Calculated results with some random noise added

Calculations on La on Hf's site next to Si on Hf's site in HfZrO4 in Pc (an ordered alloy) with approximate HSE06 (remark: La_Hf–Si_Hf(-1) can rearrange into a lower defect) yield a binding energy Eb (La_Hf′ + Si_Hf^{×} ⇌ (La_Hf–Si_Hf)′, > 0 is attractive) of 0.57 eV.
With approximate HSE06, we obtain for S migration by the vacancy mechanism in La2O3 in P-3m1 (hexagonal, on O's site, paired with a vacancy of O, charge +2) an E_mig within the (0 0 1) plane of 1.62 eV.